Machine-learning estimates for possibly hypothetical materials (not simulated directly):

[ML-r2SCAN] Ti host with Cu solute at T = 900 K: Gibbs free energy of grain boundary segregation = -0.41 eV
[ML-r2SCAN] crystalline MoAlC₂ gate electrode on HfSiO₄ (remark: a learned potential made the glass; this method failed a lab check): effective gate work function φm,eff = 4.07 eV
[ML-r2SCAN] V₃Ge/ZnTe(110) metal-semiconductor junction: specific interfacial energy = 1.28 J/m²
[ML-r2SCAN] orthorhombic K₃BiO₄ (Cmcm, #63): estimated bandgap = 1.96 eV
[ML-r2SCAN with HSE06's shift] amorphous HfO₂-SiO₂ (49 mol% SiO₂, balance HfO₂) (remark: a learned potential made the glass; this method failed a lab check): estimated Tauc gap energy ET = 5.95 eV
[ML-r2SCAN+U] LiAu2Re2F15 (C2/c): B0 = 18.3 GPa
[ML-r2SCAN] amorphous Si₀.₇₇Al₀.₂₃O₁.₄₇N₀.₂₈ (remark: a learned potential made the glass): energy of formation = -2.59 eV atom⁻¹
[ML-r2SCAN] monoclinic GaTa(PO₄)₂(SO₄) (P2₁/c, #14): formation energy from the elements = -2.27 eV atom⁻¹
[ML-HSE06] InAlS3 (Cmc21), Ba on S's site (remark: further charges may be stable): (0/-) CTL above the VBM = 2.60 eV
[ML-r2SCAN with HSE06 band edges] triclinic Y₄Ti₃O₁₂ (P1̄, #2), vacancy on the Y sublattice (remark: further charges may be stable): (+/0) CTL above the VBM = 1.39 eV
[ML-r2SCAN+D3] amorphous As55S45 (remark: a learned potential made the glass): energy of formation = -0.01 eV atom⁻¹
[ML-r2SCAN] monoclinic CaHf₃Mg₉Si₄Ni₅ (C2/m, #12), calcium–nickel anti-site defect pair, charge: 0: energy required to interchange two atoms on nearby lattice sites = 2.73 eV
[an ML model of a dielectric-dependent hybrid + spin-orbit coupling] β-Al₀.₅In₀.₂₅Ga₁.₂₅O₃/β-AlGaO₃ heterojunction, strained to β-Al₀.₇₅In₀.₅Ga₀.₇₅O₃ (001) (remark: this method failed a lab check): conduction band discontinuity ΔEc (positive if higher in β-AlGaO₃) = 0.63 eV
[ML-r2SCAN] amorphous SiO₂-La₂O₃ (molar ratio 77.3:22.7) (remark: a learned potential made the glass): energy of formation = -3.24 eV atom⁻¹
[ML-r2SCAN+rVV10] amorphous As49Sn12Te39 (remark: a learned potential made the glass): formation energy E_f = 0.07 eV atom⁻¹
[ML-PBEsol+U] triclinic NiMnO₃ (P1̄, #2): static dielectric constant = 15.0
[ML-r2SCAN+rVV10 with HSE06 band edges] tetragonal Hg₄BeSe₅ (I4̄, #82), Zn atom occupying a Hg lattice site, under the most favorable growth conditions for the defect (remark: further charges may be stable): formation energy ΔEf with the Fermi level at the center of the bandgap = 0.01 eV
[ML-r2SCAN] rhombohedral Ti₇In₃Co₂Pt₃Rh₃ (R3m, #160): plasma energy = 1.43 eV
[ML-DD-RSH-CAM] hexagonal NaZr₂N₃ (P6₃/mmc, #194), native N interstitial (remark: further charges may be stable): (0/-) CTL above the VBM = 1.76 eV
[ML-HSE06 + spin-orbit coupling] InP/In₀.₂₅Al₀.₃₁₂₅Ga₀.₄₃₇₅As heterojunction, strained to InP (001) (remark: this method failed a lab check): conduction band discontinuity ΔEc (positive if higher in In₀.₂₅Al₀.₃₁₂₅Ga₀.₄₃₇₅As) = 0.10 eV
[ML-HSE06 + spin-orbit coupling] GaAsSb (Sb fraction 0.9375)/InAlSb (In fraction 0.4375) heterojunction, strained to InP (001) (remark: this method failed a lab check): conduction band discontinuity ΔEc (positive if higher in In₀.₄₃₇₅Al₀.₅₆₂₅Sb) = -0.01 eV
[ML-r2SCAN+rVV10] tetragonal CsBrF (I4/mmm, #139): B0 = 22.4 GPa
[ML-r2SCAN with hybrid band edges, after melting in r2SCAN] Dy₀.₆Hf₀.₄O₁.₄₆N₀.₁₆/Ge gate stack (remark: this method failed a lab check; 4f levels left out): electron barrier height = 2.46 eV
[ML-HSE06] cubic Er₆Mn₂₃ (Fm3̄m, #225) (remark: 4f levels left out): estimated bandgap = 0.00 eV